Estimates for ideal, clean interfaces

I41/a CaMoO4(001) on Pnma NaMgF3(010)
functional: ML-predicted r2SCAN+rVV10
work of interfacial separation: 1.26 J/m^2

film of Dy(0001) [P6$_3$/mmc] on YPt$_2$(110) [Fd-3m]
functional: ML-predicted r2SCAN+rVV10
work of interfacial separation: 3.55 J/m^2

film of PbClF(001) [P4/nmm] on KMgF$_3$(100) [Pm-3m]
functional: ML-predicted r2SCAN+rVV10
work of interfacial separation: 0.45 J/m^2

film of As$_2$Se$_3$(010) [P2$_1$/c] on SrBiO$_3$(010) [P2$_1$/c]
functional: ML-predicted r2SCAN+rVV10
work of interfacial separation: 0.77 J/m^2

film of YSi(010) [Cmcm] on Ru(0001) [P6$_3$/mmc]
functional: ML-predicted r2SCAN+rVV10
work of interfacial separation: 3.01 J/m^2

Cu$_3$Au(111)–ZrC(110) interface
functional: ML-predicted r2SCAN+rVV10
remark: this method has passed no lab check, and failed one on pairs that react
work of separation (WoS): 3.52 J/m^2

film of Ti(10-11) [P6$_3$/mmc] on ZnIn$_2$Se$_4$(100) [I-4]
functional: ML-predicted r2SCAN+rVV10
remark: this method failed a lab check: work of separation
work of interfacial separation: 2.36 J/m^2

film of Ti$_8$C$_5$(01-12) [R-3m] on Fe(100) [Im-3m]
functional: ML-predicted r2SCAN+rVV10
work of interfacial separation: 3.45 J/m^2